Machine-learning estimates, not calculations

cubic diamond (C), extra, interstitial F atom paired with a H interstitial
functional: ML-estimated HSE06
remark: shallow levels aren't counted
transition level above valence band (0/-1): 3.65 eV

hafnon, HfSiO4, Sc on Hf's site next to Sc on Hf's site
functional: ML-predicted HSE06
remark: shallow levels aren't counted
ε(0/-1) − E_V: 0.82 eV

α-Al2O3, I on O's site next to Li on Al's site
functional: surrogate HSE06
binding energy with the Fermi level at mid-gap: 1.87 eV

4H-SiC, Ge on C's site next to Sc on Si's site
functional: ML-estimated HSE06
remark: shallow levels aren't counted
ε(+3/+2) above the valence band maximum: 0.14 eV

Si3N4 (P63/m), Nb interstitial, q = 0, β-phase
functional: ML-r2SCAN
rate-limiting migration barrier: 0.85 eV

wurtzite BeO (P63mc), complex of substitutional Br on the O sublattice and interstitial Ni
functional: surrogate HSE06
remark: shallow levels aren't counted
position of the +3/+2 level above the VBM: 2.31 eV

diamond cubic Si (Fd-3m), Pd_Si-N_i complex
functional: ML-HSE06
binding energy (positive if they attract) (Pd_Si(-1) + N_i(0) → Pd_Si–N_i(-1)): 1.5 eV

rutile SnO2 (P42/mnm), Zn atom occupying a Sn site next to a Mn_i interstitial
functional: ML-predicted HSE06
remark: shallow levels aren't counted
transition level for +2/+1 relative to the VBM: 1.18 eV

polar orthorhombic HfO2, lanthanum on the hafnium site paired with a missing hafnium atom
functional: ML-predicted HSE06
binding energy (attraction positive) for La_Hf(-1) + v_Hf(-1) → La_Hf–v_Hf(-2): 0.54 eV

zincite (ZnO), C-on-O substitution in the first coordination shell of substitutional Ag on the Zn site
functional: ML-estimated HSE06
pair binding energy at total charge +1: 2.14 eV

monoclinic ZrO2 (P21/c), Ga_Zr-Co_i pair
functional: estimated HSE06
fixed-charge binding energy (q = -1): 0.63 eV

fcc Rh, C(Rh) diffusing via V(Rh)
functional: estimated r2SCAN
energy barrier for diffusion (excluding formation): 1.35 eV

wurtzite GaN, Cu on the Ga sublattice with a single Zn atom replacing Ga as its nearest neighbour
functional: ML-HSE06
pair binding energy for a Fermi level at mid-gap: -0.26 eV

WSe2, diffusing Zr interstitials, q = 0, bulk 2H
functional: estimated r2SCAN
migration barrier: 1.7 eV

wurtzite AlN (P63mc), titanium replacing an aluminum atom beside chlorine in place of one nitrogen atom
functional: ML-predicted HSE06
binding energy of the -1 complex: 1.07 eV

α-quartz SiO2, P_O-N_i pair
functional: surrogate HSE06
remark: shallow levels aren't counted
thermodynamic charge transition level (-1/-2) from the valence band: 5.81 eV